{"compound": "chalcopyrite CuBS₂", "system": "Be_B", "method": "ML-r2SCAN with HSE06 band edges", "remark": "further charges may be stable", "(0/-) CTL above the VBM [eV]": 0.17}
{"compound": "triclinic Mg₅Cu₃Sb₂O₁₃", "space_group": "P1̄", "method": "ML-r2SCAN+U", "modulus of elasticity in shear [GPa]": 76}